Estimates for ideal, clean interfaces

Calculations on cubic YPt₂(100) with a cubic SmRh(100) overlayer with ML-estimated r2SCAN+rVV10 yield a W_sep of 3.83 J m-2.
Calculations on cubic Rh(100) with a cubic TbMg(110) overlayer with ML-estimated r2SCAN+rVV10 yield a W_sep of 4.56 J m-2.
Calculations on cubic Ag₂O(100) with a cubic BaNbO₃(100) overlayer with ML-estimated r2SCAN+rVV10 (remark: this method failed a lab check: work of separation) yield a W_sep of 3.26 J m-2.
Calculations on hexagonal ScB₂(10-11) with a rhombohedral Y₂C(0001) overlayer with ML-estimated r2SCAN+rVV10 yield a W_sep of 2.41 J m-2.
Calculations on P6/mmm LaZn5(0001) on P3221 SiO2(10-10) with ML-estimated r2SCAN+rVV10 (remark: this method failed a lab check: work of separation) yield a W_sep of 2.71 J m-2.
With ML-estimated r2SCAN+rVV10, we obtain for orthorhombic Ca₂Si(001) with an orthorhombic Pd₇Se₄(010) overlayer (remark: this method failed a lab check: work of separation) a W_sep of 2.22 J m-2.
Calculations on P6/mmm MgB2(10-10) on Fd-3m ZrW2(111) with ML-estimated r2SCAN+rVV10 yield a W_sep of 5.82 J m-2.
Calculations on monoclinic Pt₅Se₄(001) with an orthorhombic YSi(111) overlayer with ML-estimated r2SCAN+rVV10 yield a W_sep of 2.11 J m-2.
Calculations on hexagonal MgB₂(10-10) with a hexagonal Be(0001) overlayer with ML-estimated r2SCAN+rVV10 yield a W_sep of 3.39 J m-2.
Calculations on CoAl(110) deposited on PdSi(111) with ML-estimated r2SCAN+rVV10 (remark: this method has passed no lab check, and failed one on pairs that react) yield a W_sep of 3.39 J m-2.
With ML-estimated r2SCAN+rVV10, we obtain for Fm-3m Xe(110) on C2/m BiSe2(100) a W_sep of 0.19 J m-2.
With ML-estimated r2SCAN+rVV10, we obtain for orthorhombic BaAu₂P₄(001) with a tetragonal In(101) overlayer (remark: this method failed a lab check: work of separation) a W_sep of 1.16 J m-2.